- VCr3N (P4/nmm): ML-r²SCAN electron-phonon resistivity at 300 K 30.2 uOhm cm
- triclinic Sc$_5$Sn$_2$Se$_4$ (P-1, #2): ML-r²SCAN electron-phonon resistivity at 300 K 52 uOhm cm
- hexagonal CaFe$_2$ (P6$_3$/mmc, #194): ML-r²SCAN electron-phonon resistivity at 300 K 38.9 uOhm cm
- orthorhombic Ru$_3$P$_4$ (Pbam, #55): ML-r²SCAN electron-phonon resistivity at 300 K 53 uOhm cm
- HfCr5P3 (P21/m): ML-r²SCAN electron-phonon resistivity at 300 K 134 uOhm cm
- Ti6C2N3 (P63): ML-PBEsol + spin-orbit coupling electron-phonon resistivity at 300 K 35.4 uOhm cm
- hexagonal PdGa$_2$Rh$_6$ (P-62m, #189): ML-r²SCAN electron-phonon resistivity at 300 K 49 uOhm cm
- triclinic Ta$_4$Si$_3$B$_{28}$Ru$_7$S$_7$ (P-1, #2): ML-PBEsol electron-phonon resistivity at 300 K 38.0 uOhm cm
- tetragonal Ir$_4$B (P4/mnc, #128): ML-r²SCAN electron-phonon resistivity at 300 K 28.7 uOhm cm
- U2Ti (P6/mmm): ML-PBEsol + spin-orbit coupling electron-phonon resistivity at 300 K 50 uOhm cm
- triclinic NbInSn (P-1, #2): ML-r²SCAN electron-phonon resistivity at 300 K 51 uOhm cm
- MnFe3 (Imm2): ML-r²SCAN electron-phonon resistivity at 300 K 21.4 uOhm cm
- orthorhombic La$_3$Zn$_7$Tl$_4$ (Pnna, #52): ML-r²SCAN electron-phonon resistivity at 300 K 81 uOhm cm
- In7Sn3 (C2/m): ML-r²SCAN electron-phonon resistivity at 300 K 23.3 uOhm cm
- CuNb5B3 (P3m1): ML-PBEsol + spin-orbit coupling electron-phonon resistivity at 300 K 52 uOhm cm
- orthorhombic Ba$_2$MgGeSi$_2$ (Pmma, #51): ML-PBEsol electron-phonon resistivity at 300 K 75 uOhm cm